Task: estimate the ML-r²SCAN result for Mg2Zr6Sc11Ag4 (P2/m).
Answer: shear modulus of elasticity 33.7 GPa

Q: What does ML-r²SCAN give for neutral Vac_In in CaInIrO6 (P-31c) (In-rich growth conditions)?
A: The E_form is 5.95 eV.

Task: estimate the ML-HSE06 result for the (11-1) facet of BaPdF5 (C2/c) (from the bulk band edges).
Answer: IP 7.68 eV

Q: What does ML-r²SCAN+rVV10 give for a-Ga–Bi–O–N (31.3 at.% Ga, 12.8 at.% Bi, 35.2 at.% O and 20.7 at.% N) (remark: a learned potential made the glass)?
A: The ΔEf is -1.29 eV atom⁻¹.

Task: estimate the ML-r²SCAN result for Ca2Pt2Ga (Immm).
Answer: shear modulus of elasticity 38.1 GPa

Q: What does ML-r²SCAN+rVV10 with HSE06 band edges give for cubic Cu3TaSe4(110)/SiC(100) (F-43m)?
A: The valence-band edge of the film above that of the substrate is 0.32 eV.

Task: estimate the ML-r²SCAN result for Ni and V on each other's sites in TiVNi (P4/nmm) (charge: 0).
Answer: site-exchange energy for two neighboring atoms 0.76 eV

Task: estimate the ML-r²SCAN+rVV10 result for W(110) on a rutile-structured RuO2(101) substrate (remark: this method failed a lab check).
Answer: interfacial work of separation 4.40 J m-2